# Predictions of a model fitted to DFT for materials that may not exist (not first-principles results)

With ML-r2SCAN+rVV10 with HSE06 band edges, we obtain for P41212 MgAs4(100) on R-3c LaAlO3(10-14) a VBO (MgAs<sub>4</sub> relative to LaAlO<sub>3</sub>) of 3.16 eV.
With ML-r²SCAN, we obtain for Cr in Pt at 750 K a Gibbs free energy of grain boundary segregation of 0.07 eV.
Calculations on the Al(I) alloy at 400 K with ML-r²SCAN yield a Gibbs free energy of grain boundary segregation of -1.81 eV.
With ML-r2SCAN+rVV10, we obtain for the GeAsSe (0001) surface (P-3m1) a work function of 4.84 eV.